# Predictions of a model fitted to DFT for real and hypothetical materials (not simulated directly)

crystal	theory	remark	electron injection barrier [eV]
CsCl-type PrHg (110)/tetragonal KN₃ (001) interface	ML-r2SCAN+rVV10 with HSE06 band edges	this method failed a lab check; 4f levels left out	1.91